Rough figures, taken from calculations and perturbed at random

compound  system  method  remark  E(1+/1-) - E_VBM [eV]
baddeleyite-type hafnium dioxide  F–S complex (F_i–S_O)  approximate HSE  S_O–F_i can rearrange into a lower defect  2.26